Approximate values from a learned model.

We ran ML-DFT-r2SCAN on a Ni3Bi2Ir3Se4(31-1) slab (C2/m) and found that its E_vac − EF is 4.6 eV.